SrCaHgSbAs in Cmc2$_{1}$ | ML-r2SCAN+rVV10 | effective electron mass in the c direction: 0.188 mₑ
Mg5S4Se in P3m1 | ML-r2SCAN+rVV10 | effective electron mass in the c direction: 0.40 mₑ
Tl$_{3}$Ni$_{3}$P$_{9}$WO$_{30}$ in Pm | ML-r2SCAN+U | effective electron mass in the c direction: 14.0 mₑ
K2SiTe2WO12 in P21 | ML-DFT (r2SCAN) | effective electron mass in the c direction: 1.27 mₑ
HgCdSe2 in R3m | ML-r2SCAN+rVV10 | effective electron mass in the c direction: 0.052 mₑ
Cu4Si2SeS5 in P1 | ML-DFT (r2SCAN) | effective electron mass in the c direction: 0.34 mₑ
Tl$_{4}$RaSe$_{7}$ in Pc | ML-r2SCAN+rVV10 | effective electron mass in the c direction: 0.30 mₑ
K5SBr18 in Imm2 | ML-r2SCAN+rVV10 | effective electron mass in the c direction: 3.5 mₑ